Machine-learning estimates, not calculations

Crystal & Symmetry & System & Theory & Result \\
\hline
CuAu-I ordered In$_{0.5}$Ga$_{0.5}$As & - & pair made of a Be substitutional on Ga and a Na substitutional on In, ordered alloy phase & ML-DFT-HSE06 & binding energy for Fermi energy at mid-gap (positive means attraction) -0.28 eV \\
ZrO2 & P21/c & Co migration by the interstitial mechanism, monoclinic, charge +2 & estimated DFT-r2SCAN & migration barrier 3.08 eV \\